Estimated by a model fitted to DFT

formula & space group & case & theory & remark & result \\
\hline
polar orthorhombic HfO2 & - & complex of the V_Hf defect and the Ni_i defect at nearest-neighbour separation & surrogate HSE06 & shallow levels aren't counted & transition level above valence band (-2/-3) 3.49 eV \\
bixbyite In2O3 & - & Si_O-V_In pair & ML-estimated HSE06 & shallow levels aren't counted & location of ε(+5/+3) above the valence band edge 1.4 eV \\
zinc-blende ZnSe & F-43m & Br_Se-Cu_Zn pair & estimated HSE06 & shallow levels aren't counted & energy of the +1/0 transition above the valence band top 0.15 eV \\
α-quartz SiO2 & - & Ba_Si-Re_Si complex & ML-HSE06 & shallow levels aren't counted & location of ε(+1/0) above the valence band edge 2.31 eV \\
alpha-GaN & - & single Nb atom replacing Ga paired with one Mn atom in place of a host Ga atom at nearest-neighbour distance & surrogate HSE06 & shallow levels aren't counted & +1/0 level relative to the VBM 2.45 eV \\
wurtzite ZnO & P63mc & first-neighbour pair formed by the In_Zn substitutional defect and C substituting for Zn & estimated HSE06 & shallow levels aren't counted & (+3/+1) level measured from the valence band maximum 1.74 eV \\
zinc-blende GaAs & - & substitutional W on the Ga site immediately neighbouring substitutional Fe on the Ga site & ML-HSE06 & shallow levels aren't counted & transition level above valence band (+1/0) 0.57 eV \\
cubic Y2O3 & Ia-3 & nearest-neighbor pair of substitutional Na on the Y sublattice and Fe replacing an Y atom & estimated HSE06 & shallow levels aren't counted & energy of the +2/+1 transition above the valence band top 0.32 eV \\